- TiZrAsP in P63mc: ML-r²SCAN Young's modulus 211 GPa